Machine-learning estimates, not calculations

surrogate r²SCAN+rVV10 predicts that Co2MnSn(111) with a LaZn5(0001) overlayer has a work of separation of 3.54 J/m².
surrogate r²SCAN+rVV10 predicts that Ti2O3(0001) with a Ti(0001) overlayer has a work of separation of 3.59 J/m².
surrogate r²SCAN+rVV10 gives AgYTe2(001) with a Nb3Al2C(100) overlayer (remark: this method failed a lab check: work of separation) a work of separation of 1.75 J/m².
surrogate r²SCAN+rVV10 predicts that the Cu3Au(111)/Sr-ended SrSnO3(010) interface (remark: this method failed a lab check: a work of adhesion's change between two substrates) has a work of separation of 0.91 J/m².
surrogate r²SCAN+rVV10 gives P-6m2 TaN(10-11) on Pbcn FeAl3Si2(100) a work of separation of 3.33 J/m².
surrogate r²SCAN+rVV10 predicts that Lu2O3(110) with a LaZn(110) overlayer (remark: this method failed a lab check: work of separation) has a work of separation of 2.14 J/m².
surrogate r²SCAN+rVV10 gives ZnSnSb2(110) with a MgSe2(110) overlayer a work of separation of 0.82 J/m².
surrogate r²SCAN+rVV10 predicts that SrWO4(112) with a NbAs(103) overlayer (remark: this method failed a lab check: work of separation) has a work of separation of 0.98 J/m².